{"compound": "Ca₂SSe", "space_group": "P-42c", "method": "ML-HSE06", "predicted bandgap energy [eV]": 3.5}
{"compound": "Rb2Mn3SeS3", "space_group": "Immm", "method": "ML-HSE06", "predicted bandgap energy [eV]": 3.2}
{"compound": "BiCo₇HfPa₆Sb₈", "space_group": "Cmmm", "method": "ML-HSE06", "predicted bandgap energy [eV]": 0.0}
{"compound": "CdCl₅RbTl₂", "space_group": "Immm", "method": "ML-HSE06", "predicted bandgap energy [eV]": 4.0}
{"compound": "MgHfPt2Bi2", "space_group": "I-42d", "method": "ML-HSE06", "predicted bandgap energy [eV]": 0.0}
{"compound": "AlCu₂O₄Sc", "space_group": "P-3m1", "method": "ML-HSE06", "predicted bandgap energy [eV]": 3.3}
{"compound": "Sr5Ga2F12", "space_group": "C2/m", "method": "ML-HSE06", "predicted bandgap energy [eV]": 4.6}
{"compound": "MgO₄Y₂", "space_group": "Fd-3m", "method": "ML-HSE06", "predicted bandgap energy [eV]": 5.4}
{"compound": "Ag3Sc3PbSe8", "space_group": "R-3m", "method": "ML-HSE06", "predicted bandgap energy [eV]": 0.1}
{"compound": "GeH₂MgO₄", "space_group": "C2", "method": "ML-HSE06", "predicted bandgap energy [eV]": 5.6}
{"compound": "C₂Mg₁₄NP₉Sr₇", "space_group": "P6₃mc", "method": "ML-HSE06", "predicted bandgap energy [eV]": 1.3}
{"compound": "Ag₂LiPSe₄", "space_group": "Cm", "method": "ML-HSE06+D3", "predicted bandgap energy [eV]": 1.6}
{"compound": "C₃₀H₃₀N₂O₁₆Y₂", "space_group": "P-1", "method": "ML-HSE06", "predicted bandgap energy [eV]": 4.4}
{"compound": "K₃Mn₂NaS₆", "space_group": "P-3m1", "method": "ML-HSE06", "predicted bandgap energy [eV]": 1.0}
{"compound": "F₄MgO₈V₄", "space_group": "P1", "method": "ML-HSE06", "predicted bandgap energy [eV]": 2.5}
{"compound": "As₁₅In₁₆P", "space_group": "I-43m", "method": "ML-HSE06", "predicted bandgap energy [eV]": 0.5}